Predictions of a model fitted to DFT for materials that may not exist (not simulated directly):

With ML-RPBE, we obtain for the (001) surface of Y2Mo12Ir3C28 (I4/m) an adsorption energy of S by RPBE of -1.34 eV.
Calculations on the (10-11) Hf9Ti2S22 surface (P3121) with ML-BEEF-vdW, on RPBE's structures yield an adsorption energy of O by BEEF-vdW of 0.41 eV.
Calculations on the (11-20) surface of Ca2Mo3As3 (P-6m2) with ML-BEEF-vdW, on RPBE's structures yield an adsorption energy of H by BEEF-vdW of -0.42 eV.
Calculations on the (101) surface of TmPd2Mo (Pnma) with ML-RPBE yield an adsorption energy of S by RPBE of -2.49 eV.
With ML-RPBE, we obtain for the (010) B3Pt surface (Pnma) an adsorption energy of OOH by RPBE of 2.98 eV.
With ML-RPBE, we obtain for the (110) surface plane of SrCl2 (strontium chloride) (Pnnm) an adsorption energy of S by RPBE of 1.04 eV.
Calculations on the (102) AgMg2TlTe4 surface (I-42m) with ML-RPBE yield an adsorption energy of H by RPBE of 0.55 eV.
Calculations on the (0001) Zr4SN3 surface (P63/mmc) with an ML model of the study of adsorption in HSE06+D4 (starting from r2SCAN's structures) yield an adsorption energy of N by HSE06+D4 of -1.86 eV.
With an ML model of the study of adsorption in HSE06 (starting from r2SCAN's structures), we obtain for the (131) TeZn5 surface (Cmmm) an adsorption energy of F by HSE06 of -0.41 eV.
Calculations on the (110) ZrCo4Sn surface (F-43m) with ML-RPBE yield an adsorption energy of O by RPBE of -1.26 eV.
Calculations on the (113) ZrPt5Si surface (P4/mmm) with an ML model of the study of adsorption in HSE06 (starting from r2SCAN's structures) yield an adsorption energy of H by HSE06 of -0.77 eV.
Calculations on the (01-11) ScAg2Sn surface (P3m1) with an ML model of the study of adsorption in HSE06+D4 (starting from r2SCAN's structures) yield an adsorption energy of H by HSE06+D4 of -0.39 eV.
With ML-RPBE, we obtain for the (001) surface of CdGa35As35O (Pm) an adsorption energy of H by RPBE of -0.14 eV.
Calculations on the (001) Cu2HgSnTeSe3 surface (Cm) with ML-RPBE yield an adsorption energy of H by RPBE of 0.88 eV.
Calculations on the (112) Sc4Li3Sn surface (P4/mmm) with ML-RPBE yield an adsorption energy of H by RPBE of -0.99 eV.
Calculations on the (11-20) ordered Hf0.25Zr0.75P surface (P3m1) with ML-r²SCAN yield an adsorption energy of CO by r2SCAN of -1.79 eV.
With ML-RPBE, we obtain for the (001) Tm2ZnH3 surface (P4/nmm) an adsorption energy of N by RPBE of -1.59 eV.
Calculations on the (10-1) Zr2Mn2CrPd27Rh2 surface (P2/m) with ML-r²SCAN yield an adsorption energy of H by r2SCAN of -0.71 eV.
With ML-RPBE, we obtain for the (101) surface of La8AlGaAu6 (P4mm) an adsorption energy of O by RPBE of -2.42 eV.
With an ML model of the study of adsorption in HSE06+D4 (starting from r2SCAN's structures), we obtain for the (110) surface plane of MnO2 (manganese dioxide) (P42/mnm) an adsorption energy of F by HSE06+D4 of 1.05 eV.
Calculations on the (31-1) ordered Hf0.75Ti0.25C surface (C2/m) with ML-r²SCAN yield an adsorption energy of H by r2SCAN of -0.71 eV.
With ML-RPBE, we obtain for the (21-30) surface of MnAl2Si (P63/mmc) an adsorption energy of H by RPBE of -0.23 eV.
Calculations on the (100) Sc4Ru3Ag surface (P4/mmm) with ML-RPBE yield an adsorption energy of CO by RPBE of -2.50 eV.
Calculations on the (013) RhRuTe4 surface (P21/c) with an ML model of the study of adsorption in HSE06+D4 (starting from r2SCAN's structures) yield an adsorption energy of O by HSE06+D4 of 1.70 eV.